Estimates for ideal, clean interfaces

With estimated r2SCAN+rVV10, we obtain for tetragonal AlInP2(100) [zincblende (110)] with a cubic platinum diphosphide (110) overlayer a work of separation (WoS) of 2.06 J m⁻². Calculations on tetragonal molybdenum disilicide (101) with an orthorhombic diniobium carbide (100) overlayer with estimated r2SCAN+rVV10 yield a work of separation (WoS) of 4.09 J m⁻². With estimated r2SCAN+rVV10, we obtain for orthorhombic Ru2Si(010) with a marcasite-type nickel diantimonide (010) overlayer a work of separation (WoS) of 2.21 J m⁻². Calculations on cubic LuMg(111) with a hexagonal YCu5(11-21) overlayer with estimated r2SCAN+rVV10 yield a work of separation (WoS) of 2.8 J m⁻². With estimated r2SCAN+rVV10, we obtain for cubic lanthanum monoselenide (100) with a hexagonal NdGa2(10-12) overlayer a work of separation (WoS) of 1.48 J m⁻². Calculations on body-centered cubic lithium(111) with an orthorhombic platinum digermanide (010) overlayer with estimated r2SCAN+rVV10 yield a work of separation (WoS) of 2.09 J m⁻². Calculations on anti-ThCr2Si2-type La2BiO2(103) with a hexagonal ruthenium(10-10) overlayer with estimated r2SCAN+rVV10 yield a work of separation (WoS) of 2.24 J m⁻². With estimated r2SCAN+rVV10, we obtain for Fm-3m Cu(100) on R-3m MgCN2(01-12) (remark: this method failed a lab check: work of separation) a work of separation (WoS) of 0.81 J m⁻². Calculations on P213 RhSi(100) on I4/mcm V5Si3(100) with estimated r2SCAN+rVV10 yield a work of separation (WoS) of 4.48 J m⁻². Calculations on rhombohedral indium monoselenide (0001) with a trigonal V6C5(0001) overlayer with estimated r2SCAN+rVV10 (remark: this method failed a lab check: work of separation) yield a work of separation (WoS) of 1.13 J m⁻². Calculations on cubic iridium(110) with a cubic lanthanum antimonide (100) overlayer with estimated r2SCAN+rVV10 yield a work of separation (WoS) of 3.03 J m⁻². With estimated r2SCAN+rVV10, we obtain for a film of antimony(0001) on SnO2-terminated barium stannate (001) (cubic perovskite structure) (remark: this method failed a lab check: a work of adhesion's change between two substrates) an interfacial cleavage energy of 0.61 J m⁻².